Rb4Sn2SbP (space group Amm2); ML-r²SCAN+rVV10; m*_DOS (electrons) 0.6 m_0
Ba2CuAu (space group Pmc21); ML-r2SCAN; electrical resistivity times electron mean free path (ρ·λ) for transport along the best axis 26 ×10⁻¹⁶ Ω m²